# Predictions of a model fitted to DFT (not first-principles results)

At the ML-hybrid DFT (HSE06) level, alpha-praseodymium metaborate shows an electronic permittivity of 3.01.

At the ML-DFT (r2SCAN) level, Be7HgO24Pd7Zr (#146) shows an electronic permittivity by r2SCAN of 7.71.

According to ML-hybrid DFT (HSE06), Al3Ca2F19Pd3 (#15) has an electronic permittivity of 2.27.

At the ML-DFT (r2SCAN) level, NbRb3S4 (#62) shows an electronic permittivity by r2SCAN of 3.57.

At the ML-hybrid DFT (HSE06) level, F24KMo4Na3Rb8 (#17) shows an electronic permittivity of 2.11.

According to ML-DFT (r2SCAN), O7PbTi3 (#11) has an electronic permittivity by r2SCAN of 6.00.

According to ML-DFT (r2SCAN), Ra2SiO4 (Pnma) has an electronic permittivity by r2SCAN of 3.40.

At the ML-hybrid DFT (HSE06) level, CsFe2O4 (#182) shows an electronic permittivity of 3.93.